Estimated by a model fitted to DFT

## F$\bar{4}$3m ZnSe (110)/Fm$\bar{3}$m Na$_2$S (111)
estimated r2SCAN+rVV10 results
separation work: 0.3 J/m2

## Pm$\bar{3}$m ZrRu (100)/P4/nmm WO$_3$ (001)
estimated r2SCAN+rVV10 results
remark: this method failed a lab check: work of separation
separation work: 2.8 J/m2

## Fm$\bar{3}$m Cu (100)/P6$_3$/m Nb$_3$Te$_4$ (10$\bar{1}$0)
estimated r2SCAN+rVV10 results
separation work: 1.6 J/m2

## Pnma BaCl2(100) on P63/mmc BaNiO3(11-20)
estimated r2SCAN+rVV10 results
separation work: 1 J/m2

## Co-terminated FeSi-type CoSi (111) with a Ru (0001) overlayer
estimated r2SCAN+rVV10 results
remark: this method has passed no lab check, and failed one on pairs that react
ideal work of separation (W$_{sep}$): 4.3 J/m2

## Fm$\bar{3}$m Pt (110)/P6$_3$mc CdSe (11$\bar{2}$0)
estimated r2SCAN+rVV10 results
remark: this method failed a lab check: work of separation
separation work: 1.9 J/m2

## P2$_1$/c ZnAs$_2$ (100)/I4mm BaSrTi$_2$O$_6$ (110) [perovskite (100)]
estimated r2SCAN+rVV10 results
separation work: 0.6 J/m2

## Fm$\bar{3}$m Al (111)/Cmcm CaAg (111)
estimated r2SCAN+rVV10 results
separation work: 1.6 J/m2